Surrogate-model predictions

formula  functional  remark  ideal work of separation (W_sep) [J/m2]
cubic AlSb(110)/orthorhombic PdP2O6(010) stack  ML-r2SCAN+rVV10  -  0.8
cubic ZrMo2(110)/antifluorite Ir2P(100) stack  ML-r2SCAN+rVV10  -  6.1
Fm-3m NiSi2(110) on Pnma GdAlO3(001)  ML-r2SCAN+rVV10  this method failed a lab check: work of separation  1.2
Pm-3m NbO(100) on Pnma LaAsTe(101)  ML-r2SCAN+rVV10  this method failed a lab check: work of separation  1.6
orthorhombic ScGe2(010)/orthorhombic Pd3Te2(010) stack  ML-r2SCAN+rVV10  -  2.6
tetragonal TiGa3(001)/orthorhombic ScGe(111) stack  ML-r2SCAN+rVV10  -  2.3
cubic TmAu(110)/hexagonal Na3As(10-10) stack  ML-r2SCAN+rVV10  this method failed a lab check: work of separation  0.9
trigonal HfTe2(0001)/tetragonal Ta2Ni(211) stack  ML-r2SCAN+rVV10  -  1.6